The following values are all machine-learning estimates of the named functional's results, rather than calculations or measurements. Some random noise has been added.

The ML-predicted HSE06 data give the association energy (energy released on pairing, with all species neutral) for a defect pair in CeO2 with a vacant O site next to O at an interstitial site as about 5.4 eV.
The relaxed separation energy per unit area that ML-predicted r2SCAN assigns to TiN(001) on MoB(112) (α-MoB structure) with 1.4e15 S atoms per square centimetre where the two meet (remark: not checked against measurements) is 0.6 J/m².
For Cr(110) bonded to NbN(001) (rock salt structure) with 10.3 S atoms per square nanometre in between (remark: this method has passed no lab check, and failed one on pairs that react), the relaxed film-substrate work of separation at the ML-predicted r2SCAN+rVV10 level of theory is 1.10 J/m².
For a defect pair in Ge with the La-on-Ge substitution next to one As atom in place of a host Ge atom (remark: all defects neutral), the defect-defect binding energy expected from ML-predicted HSE06 is about 1.8 eV.
Checked the ML-predicted HSE06 neutral complex binding energy for the 1NN complex of the H_O substitutional defect with substitutional W on the Zr site in zircon, ZrSiO4 and got about 0.2 eV.
The ML-predicted HSE06 value of the pair binding energy for Cd on the Si sublattice paired with N on the Ge sublattice at nearest-neighbour distance in SiGe, ordered as zinc blende (the real alloy is random) (remark: all defects neutral) is 2.43 eV.
ML-predicted HSE06 pair binding strength (energy by which the neutral pair lies below its separate neutral constituents) for a complex of an extra Fe atom on the monolayer and one Ag atom adsorbed on the sheet at nearest-neighbour separation in monolayer WSe2: about 1.3 eV.
The ML-predicted r2SCAN value of the segregation energy per dopant atom for interstitial Au at the interface of ZrGe2 (C49) on Si(001) (remark: an idealized interface) is -2.2 eV.
For an extra Na atom between lattice sites bound to a vacancy whose nearest neighbours include one S in silicon, ML-predicted HSE06 gives the attachment energy (one extra neutral interstitial joining a neutral cluster, positive if bound) as about 2.6 eV.
Going by ML-predicted r2SCAN, the relaxed work of separation (cost per unit area of detaching the film, with the impurity on the more favourable face) for Pd(111) in contact with A-type sesquioxide-type La2O3(0001) across an interface containing 11.2 S atoms per square nanometre (remark: not checked against measurements) should be about 0.4 J/m².
For a system consisting of Sb(0001) on X1 oxyorthosilicate-type La2SiO5(100) with B at a coverage of 2.33 ML trapped beneath the film (remark: not checked against measurements), the ML-predicted r2SCAN relaxed separation energy per unit area is 0.39 J/m2.
Estimated interfacial segregation energy for the Ti3Au/Si(001) interface with an extra B atom between lattice sites (remark: an idealized interface) (ML-predicted r2SCAN): -4.43 eV.
The segregation energy (negative when the best interface site is more stable than a site inside the semiconductor) obtained with ML-predicted r2SCAN for substitutional Sb on the Si site at the Si(001) face beneath a layer of amorphous Sc0.6La0.4O1.5 (remark: an idealized interface; a learned potential made the glass) is -0.7 eV.
